Estimates, from a fitted model

# ML-estimated characteristic Debye temperature [kelvin]; ML-estimated total thermal conductivity [W/(m K)]; ML-estimated Young's modulus E [GPa]
Na₃Ga₂₀ = 259 21 56
V₄Pt₂O = 346 4.2 230
Y₂N₃ = 482 5.8 200
CoV5C17O16 = 373 5.6 49.6
Bi₂LuPd₅ = 171 12 79
CaBe2Bi = 303 6.3 96
cubic Pb₀.₄₂Sn₀.₅₈Se₀.₄Te₀.₆ (space group Fm3̄m, #225) = 183 1.1 63
Na₂PPd₃ = 238 30 83
AgAs2S = 190 0.72 40.3
Ga2Co = 411 35 180
Cd2TeSe (space group I-42d) = 170 3.6 41.2
HfIn₂Sn = 230 25 108
LaEu = 128 9 27.4
LaOsVO = 267 3.8 144
AgRe₂O₆ = 359 27 206
EuAg3KSb2 = 147 6.7 35.7
Nb2OC = 457 29 317
CrAs₂ = 431 6.4 195
Mn₅Al₂P = 474 7.1 198
Pr₂Y₆CrO₄ = 298 1.6 115
Na3YF6 = 394 2.8 61
Tm₀.₈La₀.₂ = 174 10 61
V0.4Ru1.6 = 456 31 377
Ta₀.₈₉V₀.₁₁ = 252 32 177